A fitted model's guesses.

When Sm18Si4As17 [R-3m] is calculated with ML-r²SCAN, the ω_p is 2.05 eV. When NbS in contact with 6H-SiC(0001) is calculated with ML-r2SCAN with HSE06 band edges (remark: this method failed a lab check), the Schottky barrier Φ_n is 0.11 eV. When NiFe2InSe4 [P-42m] is calculated with ML-HSE, the optical dielectric constant is 8.4. We ran ML-r²SCAN on TaW4Mo4 [I4/mmm] and found that its modulus of elasticity in shear is 136 GPa. When the V_Sn defect in SnGeO3 [P21/c] (defect formation energy minimized over growth conditions) is calculated with ML-r2SCAN with HSE06 band edges (remark: further charges may be stable), the defect formation energy at mid-gap is 1.27 eV. We ran ML-r2SCAN+rVV10 on one copper and one mercury atom with their lattice sites swapped in CuHg2GaS4 [I-42m] (charge: 0) and found that its formation energy of a close antisite pair is 0.15 eV. When Nb2Pd3Se8 [Pbam] is calculated with ML-r²SCAN, the conduction-band effective mass is 0.63 m_0. When the (331) surface of ZrGeO4 [Cmmm] is calculated with ML-r²SCAN, the surface energy γ is 1.03 J/m². We ran ML-r²SCAN on Mo3Zn on a-SiO2 (remark: a learned potential made the glass; this method failed a lab check) and found that its eWF is 4.03 eV. We ran ML-r²SCAN on one calcium and one tin atom with their lattice sites swapped in Ca19Sn8N7 [Fm-3m] (charge: 0) and found that its formation energy of a close antisite pair is 3.76 eV. We ran ML-r²SCAN on the (10-12) surface of Nd4FeOS6 [P63mc] and found that its surface energy γ is 0.73 J/m². When Lu6PaBTeO16 [P1] is calculated with ML-r²SCAN, the ε_s is 15.4. We ran ML-r²SCAN on CuAl in contact with SiGe(100) and found that its interfacial energy is 1.13 J/m². We ran ML-HSE on Cs2K4Mg5H16 [Cmmm] and found that its estimated energy gap is 3.77 eV. We ran an ML model of a learned potential on amorphous silicon yttrium aluminum oxynitride (Si0.57Y0.36Al0.07O1.087N0.466) and found that its ρ_mass is 3.71 g/cc. We ran ML-r²SCAN on Cr6WO12(11-20) [R-3] and found that its ionization potential (IP) is 5.23 eV.